Surrogate-model predictions

{"compound": "tetragonal Hf2Si(101) grown on tetragonal TiGa3(001)", "method": "ML-r²SCAN+rVV10", "work of separation [J/m²]": 3.31}
{"compound": "P63/mmc Ti(10-10) on Pm-3n V3Sb(110)", "method": "ML-r²SCAN+rVV10", "work of separation [J/m²]": 4.98}